Estimated by a model fitted to DFT

According to surrogate HSE06, an O–Be defect pair (O(Ge)–Be(Si)) in zincblende SiGe (atomically ordered alloy) has a binding energy E_b ((Be(Si)-O(Ge))⁰ from Be(Si)⁻² + O(Ge)⁺², positive means attraction) of 2.08 eV.
At the estimated HSE06 level, Ge on Hf's site next to a vacancy of Hf in HfZrO4 (Pc) (an ordered alloy) shows a binding energy E_b (neutral defects, positive means attraction) of 0.73 eV.